Surrogate-model predictions

Compound	Space group	System	Theory	Result
α-Al2O3	R-3c	Sn substituting for Al next to Zr in place of one Al atom	ML-estimated HSE06	association energy for Sn_Al(-1) + Zr_Al(+1) → Sn_Al–Zr_Al(0) 1.63 eV
CaF2	Fm-3m	1NN complex of the B_Ca substitutional defect with interstitial O	ML-estimated HSE06	binding energy when E_F lies at the conduction band's bottom -0.07 eV